{"compound": "NbRu₂Au", "space_group": "P4/mmm", "method": "ML-r²SCAN", "ωp [eV]": 5.33}
{"compound": "amorphous Si₀.₇₁B₀.₂₃Ca₀.₀₆O₁.₈₂", "method": "ML-r²SCAN", "remark": "a learned potential made the glass", "static relative permittivity": 4.25}
{"compound": "cubic ScAuSn(110)/trigonal SiO₂(10-10) junction", "method": "ML-r²SCAN+rVV10 with HSE06 band edges", "VBO (ScAuSn − SiO₂) [eV]": 4.76}
{"compound": "LuHfTiRu₃", "space_group": "P3m1", "method": "ML-r²SCAN", "formation energy from the elements [eV per atom]": -0.70}
{"compound": "Cs₂BaCdI₆(010) surface", "space_group": "P2₁/c", "method": "ML-r²SCAN+rVV10", "ionization energy [eV]": 6.26}
{"compound": "Ni₆Sn₂₃(311) surface", "space_group": "Fm-3m", "method": "ML-RPBE", "Ead of H using RPBE [eV]": 0.20}
{"compound": "Ag", "space_group": "Fm-3m", "system": "dilute Ge solute", "method": "ML-r²SCAN", "dissolution energy from the elemental solute [eV]": 0.46}
{"compound": "RbBiP₂S₇", "space_group": "P2₁/c", "method": "ML-r²SCAN+rVV10", "estimated band gap [eV]": 2.59}
{"compound": "amorphous silicon yttrium magnesium oxynitride (Si₀.₄₈Y₀.₄₄Mg₀.₀₈O₀.₉₀₄N₀.₅₃₁)", "method": "an ML model of a learned potential", "mass per unit volume [g/cm3]": 4.04}
{"compound": "amorphous Zr₀.₄₅Ti₀.₂₈La₀.₁₉Mg₀.₀₈O₁.₈₂", "method": "ML-r²SCAN+rVV10", "remark": "a learned potential made the glass", "density (d) [g/cm3]": 5.15}
{"compound": "In4Si3", "space_group": "P-3m1", "method": "ML-r²SCAN", "formation energy from the elements [eV per atom]": 0.15}
{"compound": "amorphous Si25Sb23Se32Te20", "method": "ML-r²SCAN+rVV10", "remark": "a learned potential made the glass", "elastic modulus (E) [GPa]": 18.9}